ML-DFT-r2SCAN gives Li3NpO4 (Fmmm) a distance to the next valence band of its spin of 0.162 eV. ML-r²SCAN+rVV10 shifted to the HSE06 gap gives AgGa5Te8 (P1) a direct absorption at 589 nm of 8.8 per μm. ML-DFT-r2SCAN gives monoclinic ScCsO2 (#15) an isochoric specific heat at 298 K of 0.396 J/(g K). ML-DFT-r2SCAN predicts that rhombohedral Ti4Be3N6 (#160) has a net magnetic moment of 0.000 μB/atom. ML-DFT-r2SCAN gives monoclinic Ti4Nb7Ge3Pb2C5 (#15) a resistivity times mean free path along best axis of 15.7 ×10⁻¹⁶ Ω m². ML-DFT-r2SCAN gives orthorhombic CrInZnO4 (#63) a Debye temperature of 491 K. ML-DFT-r2SCAN gives Sc4InAgRu2Rh2 (R-3m) a resistivity times mean free path along best axis of 15.8 ×10⁻¹⁶ Ω m². ML-DFT-r2SCAN predicts that trigonal AuCuSc3 (#162) has a mean interband ε2 from 800 to 2500 nm of 37.8. ML-DFT-r2SCAN gives orthorhombic Zr2Ba3O7 (#42) a largest shear thickness coupling k2 of 3.5 %. ML-DFT-r2SCAN predicts that orthorhombic Co4Si5 (#53) has a daylight through a 10 nm film of 26.5 %. ML-r²SCAN+rVV10 gives orthorhombic Li3MgSr2Sb4 (#54) a lowest plasma frequency of 0.21 eV. ML-DFT-r2SCAN gives ScAl2Si2Ni6 (Pn-3m) an elastic constant (C44) of 99.2 GPa.